Surrogate-model predictions for possibly hypothetical materials (not calculations)

| formula | method | remark | result |
|---|---|---|---|
| SrSn0.25Ti0.75O3/KNbO3 on AgNbO3(001) | an ML model of a dielectric-dependent hybrid + spin-orbit coupling | this method failed a lab check | CBO (KNbO₃ − SrSn₀.₂₅Ti₀.₇₅O₃) -0.82 eV |
| PbSnO₃/NaSbO₃ heterojunction, (001) orientation, at the in-plane lattice constant of SrTiO₃ | an ML model of a dielectric-dependent hybrid + spin-orbit coupling | this method failed a lab check | CBO (NaSbO₃ − PbSnO₃) -1.29 eV |